Calculated results with some random noise added

B on C's site next to B on C's site in 3C-SiC was studied in approximate HSE06, where its association energy for B_C(-1) + B_C(0) → B_C–B_C(-1) equals 0.17 eV.

The Ti_Hf-O_i pair in ferroelectric orthorhombic HfO2 was studied in approximate HSE06, where its complex binding energy for total charge -3 equals 0 eV.